Estimates, from a fitted model

For each compound: ML-estimated average atomic volume [Å³ per atom]; ML-estimated heat of formation [eV atom⁻¹]; ML-estimated coefficient of thermal expansion [10⁻⁶/K]; ML-estimated hardness [HV]; ML-estimated elastic modulus [GPa]
MgAgP 17.99, -0.42, 17.2, 250, 99
Mn₂Sc₃(PO)₂ 13.85, -2.1, 12.5, 800, 172
NdO₄ 13.50, -2.0, 18.9, 370, 86
Sr₂N₃ 17.56, -0.61, 19.0, 370, 81
KGa₂I₇ 41.9, -0.8, 28.6, 74, 13.2
FeZnSe3 21.6, -0.49, 13.2, 240, 54
orthorhombic Li₄Zn₃F₁₀ (space group Cmce) 10.37, -2.9, 18.1, 240, 83
tetragonal AgNbSi₂O₇ (space group P4bm) 13.10, -2.6, 5.1, 800, 111
CoBr3 26.4, -0.59, 27.8, 130, 23.3
Cs₇As₆Se₁₃ 35.0, -0.74, 30.5, 66, 18.2
IH6CBr3F6 16.89, -1.1, 34.3, 70, 9.9
Zn₂As₃O₈ 13.35, -1.6, 12.0, 440, 65
AgNbP₂O₈ 13.83, -2.3, 8.1, 605, 84
KCuPdF₅ 14.69, -2.0, 20.5, 280, 43.4
K₂Rb₂CuC₃O₉ 15.54, -1.8, 24.1, 280, 39.2
tetragonal SmSc₂ClO₄ (space group P4/mmm) 14.95, -3.7, 9.0, 557, 125
BaDyAgTe3 31.7, -1.4, 15.4, 150, 51
KNaNdNbO₅ 15.15, -2.9, 14.1, 534, 98
NaAlH₈N₄ 9.58, -0.49, 20.2, 250, 39.4
trigonal MoFe₂O₆ (space group P3̄1m) 10.76, -1.8, 9.3, 740, 195
Ca₁₇NbSb₃I₆O₆ 25.1, -2.1, 20.6, 320, 63
EuZnPF 18.18, -2.1, 16.1, 430, 93
Si₅H₅BrO 17.24, -0.34, 19.7, 230, 23.4
MgNbS3 18.99, -1.4, 12.0, 400, 92
Na₂Cu₂Ge₄O₁₁ 12.58, -1.8, 11.1, 649, 84
SnTbF₇ 14.96, -3.4, 12.8, 290, 71
Te₂H₂S₃F₄ 18.15, -0.9, 28.3, 120, 19.1
Ce7Cr16 17.83, 0.06, 8.8, 380, 71
Ir₂P₂O₉ 11.85, -1.6, 8.9, 1100, 136
K₄Ca₃Ni₂P₂CO₁₄ 13.79, -2.5, 16.9, 410, 84
KCr₂O₃ 12.72, -2.2, 12.0, 900, 136
AgPOS 17.91, -0.8, 17.9, 180, 34.1